Surrogate-model predictions

ML-predicted r²SCAN+rVV10 gives C2/m Nb2Se(100) on Fm-3m Cu(100) a work of separation of 2.28 J m-2.

ML-predicted r²SCAN+rVV10 gives a film of monoclinic HfO2 (10-1) on SrCN2 (11-20) a work of separation of 1.51 J m-2.

ML-predicted r²SCAN+rVV10 predicts that a film of V6Si5 (010) on NbTe2 (10-1) has a work of separation of 1.36 J m-2.

ML-predicted r²SCAN+rVV10 gives a film of Rh2P (110) on La2TiO5 (001) (remark: this method failed a lab check: work of separation) a work of separation of 1.46 J m-2.

ML-predicted r²SCAN+rVV10 gives a film of GaO2H (100) on NaLuS2 (10-14) a work of separation of 0.43 J m-2.

ML-predicted r²SCAN+rVV10 gives Fm-3m Xe(110) on I-42d CuGaTe2(110) a work of separation of 0.21 J m-2.

ML-predicted r²SCAN+rVV10 gives a film of PtGe (001) on hexagonal Co (10-11) a work of separation of 3.05 J m-2.

ML-predicted r²SCAN+rVV10 gives a film of RbNdO2 (0001) on BP (111)B a work of separation of 0.71 J m-2.

ML-predicted r²SCAN+rVV10 predicts that a film of RhTe (10-11) on hexagonal NbN (10-10) has a work of separation of 1.21 J m-2.

ML-predicted r²SCAN+rVV10 gives a film of Ti5Si3 (10-10) on KI (100) (remark: this method failed a lab check: work of separation) a work of separation of 0.54 J m-2.

ML-predicted r²SCAN+rVV10 predicts that P42/mnm RuO2(100) on I-42m Cu2CdSnTe4(001) (remark: this method failed a lab check: work of separation) has a work of separation of 0.57 J m-2.

ML-predicted r²SCAN+rVV10 gives a film of hexagonal MoTe2 (0001) on Sm2O2S (01-11) a work of separation of 0.28 J m-2.